Calculated results with some random noise added

Formula; Case; Theory; Thermodynamic +1/0 level above the valence band [eV]
monoclinic HfO2; interstitial O atom with Sn substituting for Hf as its nearest neighbour; approximate HSE06; 0.98